Learned estimates of DFT results for known or invented materials

AgSbTeSe [Cm, no. 8] / ML-r2SCAN+rVV10 / imaginary part of the interband dielectric function at 3 eV 14
Pt$_{3}$Mn$_{2}$ [I4/mmm, no. 139] / ML-r²SCAN / imaginary part of the interband dielectric function at 3 eV 18